Estimates for ideal, clean interfaces

film of A15 W (100) on cubic RbI (110) / estimated r²SCAN+rVV10 (remark: this method failed a lab check: work of separation) / work of separation: 0.62 J/m²
In (101)–TiSi (110) (FeB structure) interface / estimated r²SCAN+rVV10 (remark: this method has passed no lab check, and failed one on pairs that react) / work of separation: 1.5 J/m²
film of face-centered cubic Pt (100) on trigonal Sc₂C (011̄1) / estimated r²SCAN+rVV10 / work of separation: 4.72 J/m²
film of hexagonal Hf₅Al₃N (101̄0) on monoclinic TaAs₂ (201̄) / estimated r²SCAN+rVV10 / work of separation: 2.99 J/m²
film of orthorhombic HfSi (001) on monoclinic TaSe₃ (101̄) / estimated r²SCAN+rVV10 / work of separation: 0.93 J/m²
film of hexagonal NbSi₂ (101̄0) on TaN (101̄0) (P6̄m2) / estimated r²SCAN+rVV10 / work of separation: 2.25 J/m²
film of hexagonal MoP (101̄0) on orthorhombic BaPdS₂ (110) / estimated r²SCAN+rVV10 (remark: this method failed a lab check: work of separation) / work of separation: 0.65 J/m²
film of hcp Er (101̄0) on TiO₂ (101) (I4₁/amd) / estimated r²SCAN+rVV10 (remark: this method failed a lab check: work of separation) / work of separation: 2.98 J/m²
film of cubic Ca (100) on orthorhombic BaCO₃ (101) / estimated r²SCAN+rVV10 (remark: this method failed a lab check: work of separation) / work of separation: 0.69 J/m²
film of rock-salt NiO (100) on chalcopyrite AgAlTe₂ (101) / estimated r²SCAN+rVV10 / work of separation: 0.62 J/m²
Ir (001)–CoSi₂ (111) (fluorite structure) interface / estimated r²SCAN+rVV10 (remark: this method has passed no lab check, and failed one on pairs that react) / work of separation: 4.92 J/m²
film of cubic Ba₃SnO (110) on hexagonal Nb₂GaC (0001) / estimated r²SCAN+rVV10 / work of separation: 1.58 J/m²